Crystal  Space group  Method  Plasma frequency [eV]
Ca4PtCu3  Pmm2  ML-DFT-r2SCAN  4.13